Machine-learning estimates, not calculations

tetragonal CuInSe2(101) covered by trigonal Ti2O(10-10)
functional: ML-predicted r2SCAN+rVV10
remark: this method failed a lab check: work of separation
work of separation per unit area: 3.03 J/m2